Q: What does ML-r2SCAN+rVV10 give for hafnium chromium copper sulfide (Hf3CrCuS8) (R3m)?
A: The ħω_p is 1.09 eV.